Formula; Symmetry; Method; Remark; Predicted band-gap energy [eV]
MoK2F6; #136; ML-HSE; -; 2.3
ZrFr2I6; #225; ML-HSE; -; 2.7
DyAsI3Br; P21/c; ML-HSE; 4f levels left out; 2.2
Ca4TiAl2CrO12; P4/nmm; ML-HSE; -; 1.5
Bi3CdTe4; Pm; ML-HSE; -; 0.0
Cr3In2O12; #42; ML-HSE; -; 3.5
Ag24OSe7Br8; #2; ML-DD-r²SCANH with spin-orbit coupling; -; 1.2
Al5Ga2Cu; #63; ML-HSE; -; 0.0